# Learned estimates of DFT results for possibly hypothetical materials (not first-principles results)

ML-r2SCAN+rVV10 run on tetragonal CaAl2In2CuTe8 [No. 82] finished: shear modulus = 7.8 GPa
ML-DFT-r2SCAN run on orthorhombic Sc2MgPtO6 [No. 26] finished: shear modulus = 78 GPa
ML-r2SCAN+rVV10 with HSE06 band edges run on monolayer ZrSe2 on Ir(110) (remark: this method failed a lab check) finished: Schottky barrier height for electrons = 0.48 eV
ML-DFT-r2SCAN run on orthorhombic RaAl [No. 63] finished: shear modulus = 13.4 GPa
ML-DFT-r2SCAN run on orthorhombic MnAl5Ga6 [No. 71], (011) surface finished: work function Φ = 4.23 eV
ML-DFT-r2SCAN run on monoclinic Ta2VC2 [No. 12], (31-1) surface finished: specific surface energy = 2.17 J m⁻²
ML-DFT-r2SCAN run on Co–Zr–B–P glass (46 at.% Co, 13 at.% Zr, 8 at.% B and 33 at.% P) (remark: a learned potential made the glass) finished: formation energy = -0.51 eV atom⁻¹
ML-DFT-HSE06 run on Si-Y-O-N glass (cation ratio Si:Y = 74:26, N/(N+O) = 0.09) (remark: a learned potential made the glass) finished: estimated band gap including tail states = 5.09 eV
ML-r2SCAN+rVV10 run on cubic CsAu(110) on top of cubic BaS(100) (remark: this method failed a lab check) finished: interfacial work of separation = 0.42 J m⁻²
ML-r2SCAN+rVV10 run on Sb(0001)/1L GeS finished: ideal work of separation (unrelaxed) = 0.32 J m⁻²
ML-r2SCAN+rVV10 with HSE06 band edges run on tetragonal TiAlN2(001) [rock salt (100)]/orthorhombic Bi2TeO6(010) (remark: this method failed a lab check) finished: Schottky barrier height for electrons = 0.30 eV
ML-DFT-r2SCAN run on tetragonal LaY2Al [No. 123] finished: compression modulus = 43.4 GPa